{"formula": "LiCaYO₃", "sg": "C2/m", "xc": "ML-DFT-r2SCAN", "electron band mass [m_e]": 0.68}
{"formula": "C₁₄H₆O₈Si", "sg": "C2/c", "xc": "ML-r2SCAN+rVV10", "electron band mass [m_e]": 5.1}
{"formula": "RaTiN2", "sg": "P21/c", "xc": "ML-r2SCAN+rVV10", "electron band mass [m_e]": 0.78}
{"formula": "LaZrSbO6", "sg": "P312", "xc": "ML-DFT-r2SCAN", "electron band mass [m_e]": 0.76}
{"formula": "Ba₃GaN₃", "sg": "P6₃/m", "xc": "ML-r2SCAN+rVV10", "electron band mass [m_e]": 0.31}
{"formula": "KHg(PO₃)Cl₂", "sg": "P6₃/mmc", "xc": "ML-r2SCAN+rVV10", "electron band mass [m_e]": 0.71}
{"formula": "CaAgCuCl₄", "sg": "P2₁", "xc": "ML-DFT-r2SCAN", "electron band mass [m_e]": 0.45}
{"formula": "Cs₃SmSe₃O₁₂", "sg": "P2₁/c", "xc": "ML-DFT-r2SCAN", "electron band mass [m_e]": 0.65}
{"formula": "PaTeBr₃O₃", "sg": "I4̄m2", "xc": "ML-r2SCAN+rVV10", "electron band mass [m_e]": 10.5}
{"formula": "HgZnP₂O₇", "sg": "C2", "xc": "ML-DFT-r2SCAN", "electron band mass [m_e]": 0.47}
{"formula": "Ba₄SnSb₄", "sg": "P4₂/nmc", "xc": "ML-r2SCAN+rVV10", "electron band mass [m_e]": 0.59}
{"formula": "PuFCl₃", "sg": "Cmcm", "xc": "ML-r2SCAN+rVV10", "electron band mass [m_e]": 9.7}
{"formula": "Ag₃PaCl₈", "sg": "C222", "xc": "ML-r2SCAN+rVV10", "electron band mass [m_e]": 29}
{"formula": "antimony thiophosphate", "sg": "P2₁/m", "xc": "ML-DFT-r2SCAN", "electron band mass [m_e]": 0.72}
{"formula": "Bi4Nb6O19", "sg": "P1", "xc": "ML-DFT-r2SCAN", "electron band mass [m_e]": 2.30}
{"formula": "FeSc₃O₆", "sg": "C2/c", "xc": "ML-r2SCAN+U", "electron band mass [m_e]": 24.1}
{"formula": "BaAl₂Te₄", "sg": "I422", "xc": "ML-r2SCAN+rVV10", "electron band mass [m_e]": 0.33}
{"formula": "CdSeO3", "sg": "Pnma", "xc": "ML-DFT-r2SCAN", "electron band mass [m_e]": 0.88}
{"formula": "Na2ZnTiO4", "sg": "P4/n", "xc": "ML-DFT-r2SCAN", "electron band mass [m_e]": 0.71}
{"formula": "BaSbF₇", "sg": "R3̄c", "xc": "ML-DFT-r2SCAN", "electron band mass [m_e]": 0.84}
{"formula": "Mn₂FeSn₂HgS₃Br₃", "sg": "Pmn2₁", "xc": "ML-DFT-r2SCAN", "electron band mass [m_e]": 3.1}
{"formula": "Rb₂Bi₂Si₃O₁₂", "sg": "P2₁3", "xc": "ML-DFT-r2SCAN", "electron band mass [m_e]": 0.63}
{"formula": "CsLi₂AcSb₂", "sg": "P3̄m1", "xc": "ML-r2SCAN+rVV10", "electron band mass [m_e]": 0.55}
{"formula": "C34Na35As3O2", "sg": "P1", "xc": "ML-r2SCAN+rVV10", "electron band mass [m_e]": 1.16}
{"formula": "Na₃AlN₂", "sg": "Ia3̄", "xc": "ML-DFT-r2SCAN", "electron band mass [m_e]": 0.30}
{"formula": "RbNiInN2", "sg": "Imm2", "xc": "ML-r2SCAN+rVV10", "electron band mass [m_e]": 1.13}
{"formula": "RbGaCr₂O₈", "sg": "P3̄m1", "xc": "ML-DFT-r2SCAN", "electron band mass [m_e]": 4.4}
{"formula": "gallium tantalate", "sg": "Pbcn", "xc": "ML-DFT-r2SCAN", "electron band mass [m_e]": 1.02}
{"formula": "B2H3I3GaP", "sg": "Pnma", "xc": "ML-r2SCAN+rVV10", "electron band mass [m_e]": 1.04}
{"formula": "K₂RbTl₂NiF₁₂", "sg": "P2₁", "xc": "ML-DFT-r2SCAN", "electron band mass [m_e]": 9.1}
{"formula": "Rb₂Cr₃S₄", "sg": "Fmmm", "xc": "ML-DFT-r2SCAN", "electron band mass [m_e]": 2.32}
{"formula": "C3H5N5O", "sg": "P21/c", "xc": "ML-r2SCAN+rVV10", "electron band mass [m_e]": 6.3}